Surrogate-model predictions:

NbRhIr4 (Cmmm)
functional: ML-HSE06
estimated energy band gap: 0.00 eV